Surrogate-model predictions

{"formula": "Pnma PdGe(111) on P4/mbm Ta3B2(111)", "xc": "surrogate r2SCAN+rVV10", "interfacial work of separation [J m-2]": 3.73}
{"formula": "Cu3Au(111) on AlF3(01−12) (rhombohedral trifluoride structure)", "xc": "surrogate r2SCAN+rVV10", "remark": "this method failed a lab check: a work of adhesion's change between two substrates", "interfacial work of separation [J m-2]": 0.38}
{"formula": "tetragonal AgGaSe2(103) covered by cubic LuMg(100)", "xc": "surrogate r2SCAN+rVV10", "remark": "this method failed a lab check: work of separation", "interfacial work of separation [J m-2]": 3.2}
{"formula": "P6/mmm MgB2(10-10) on I4/mcm Mo2B(211)", "xc": "surrogate r2SCAN+rVV10", "interfacial work of separation [J m-2]": 5.24}
{"formula": "Pm-3n Nb3Au(100) on R-3m KPrO2(10-14)", "xc": "surrogate r2SCAN+rVV10", "remark": "this method failed a lab check: work of separation", "interfacial work of separation [J m-2]": 1.35}
{"formula": "cubic BeS(110) covered by hexagonal WC(11-20)", "xc": "surrogate r2SCAN+rVV10", "remark": "this method failed a lab check: work of separation", "interfacial work of separation [J m-2]": 1.35}
{"formula": "P63/mmc AuSn(10-10) on Fm-3m BaS(100)", "xc": "surrogate r2SCAN+rVV10", "remark": "this method failed a lab check: work of separation", "interfacial work of separation [J m-2]": 0.69}
{"formula": "4H SiC(0001)B covered by hexagonal Cd(0001)", "xc": "surrogate r2SCAN+rVV10", "remark": "this method failed a lab check: work of separation", "interfacial work of separation [J m-2]": 2.11}
{"formula": "Pnma Sr2Sn(100) on F-43m BeSe(110)", "xc": "surrogate r2SCAN+rVV10", "interfacial work of separation [J m-2]": 0.64}
{"formula": "Ca-terminated CaTiO3(010) (orthorhombic perovskite type) covered by CuPd(110)", "xc": "surrogate r2SCAN+rVV10", "remark": "this method failed a lab check: a work of adhesion's change between two substrates", "interfacial work of separation [J m-2]": 1.09}
{"formula": "trigonal NiTe2(0001) covered by cubic HfRu(110)", "xc": "surrogate r2SCAN+rVV10", "interfacial work of separation [J m-2]": 2.38}
{"formula": "monoclinic MgV2O6(001) covered by orthorhombic Pt2Ge3(100)", "xc": "surrogate r2SCAN+rVV10", "remark": "this method failed a lab check: work of separation", "interfacial work of separation [J m-2]": 0.72}
{"formula": "tetragonal Y2BiO2(001) covered by CsCl-type LiTl(100)", "xc": "surrogate r2SCAN+rVV10", "interfacial work of separation [J m-2]": 1.81}
{"formula": "hexagonal WC(10-11) covered by AlB2-type YSi2(11-20)", "xc": "surrogate r2SCAN+rVV10", "interfacial work of separation [J m-2]": 3.08}
{"formula": "Fm-3m CaO(100) on Ibam SiS2(010)", "xc": "surrogate r2SCAN+rVV10", "interfacial work of separation [J m-2]": 0.22}
{"formula": "orthorhombic Ta5B6(010) covered by fcc Cu(110)", "xc": "surrogate r2SCAN+rVV10", "interfacial work of separation [J m-2]": 4.36}
{"formula": "orthorhombic PdSi(011) covered by rhombohedral B13C2(01-12)", "xc": "surrogate r2SCAN+rVV10", "interfacial work of separation [J m-2]": 3.04}
{"formula": "hexagonal KSnAs(10-10) covered by rock-salt ThP(100)", "xc": "surrogate r2SCAN+rVV10", "remark": "this method failed a lab check: work of separation", "interfacial work of separation [J m-2]": 0.86}
{"formula": "cubic FeRh(100) covered by orthorhombic NbB(001)", "xc": "surrogate r2SCAN+rVV10", "interfacial work of separation [J m-2]": 5.28}
{"formula": "tetragonal Na3PaF8(110) covered by zinc-blende AlSb(110)", "xc": "surrogate r2SCAN+rVV10", "interfacial work of separation [J m-2]": 0.61}
{"formula": "rhombohedral Ba2BiSbO6(10-11) covered by 6H SiC(0001)B", "xc": "surrogate r2SCAN+rVV10", "interfacial work of separation [J m-2]": 2.59}
{"formula": "cubic Li2S(110) covered by α2-Ti3Al(20-21)", "xc": "surrogate r2SCAN+rVV10", "remark": "this method failed a lab check: work of separation", "interfacial work of separation [J m-2]": 1.28}
{"formula": "C15 HfMo2(100) covered by β′-NbRu(110)", "xc": "surrogate r2SCAN+rVV10", "interfacial work of separation [J m-2]": 5.08}
{"formula": "cubic PtSn2(110) covered by monoclinic Pt5Se4(001)", "xc": "surrogate r2SCAN+rVV10", "interfacial work of separation [J m-2]": 1.3}